Estimates, from a fitted model

For Ce0.91Pt0.05Ru3.95Sb11.97: ML-estimated lattice contribution to the thermal conductivity ≈ 2.45 W/(m K)

The material of interest, Ba3Y6Mn4Cr2O19, has an ML-estimated band gap of 3.22 eV.

The ML-estimated formation enthalpy of LiNdF4 at room temperature is -4.05 eV/atom.

The ML-estimated compression modulus of Mg(GaH4)2 has a value of 6.5 gigapascals.

In the case of Ba3GaTe4Cl, the room-temperature ML-estimated average volume per atom is 36.0 Å³.

KNb3Si2O12 displays an ML-estimated energy gap of 3.18 electron volts.

Likewise, Co8Al21 possesses an ML-estimated enthalpy of formation of -0.42 eV atom⁻¹.

material=HgBiBr4, property=ML-estimated formation enthalpy, value=-0.65 eV/atom